# Approximate values from a learned model for known or invented materials (not first-principles results)

Within ML-r2SCAN, As4 Ir1 Ni3 (space group P$\bar{3}$m1) is found to have an electron-phonon resistivity at 300 K of 26.3 uOhm cm. Within ML-PBEsol with spin–orbit coupling, Ba4Zn3Ge5 (space group P-6m2) is found to have an electron-phonon resistivity at 300 K of 68 uOhm cm. Within ML-r2SCAN, In1 Nb1 Rh1 (space group P6$_{3}$/mmc) is found to have an electron-phonon resistivity at 300 K of 33.4 uOhm cm. Mg1 Mn1 Si1 (space group Pnma) was studied in ML-PBEsol, where its electron-phonon resistivity at 300 K equals 97 uOhm cm.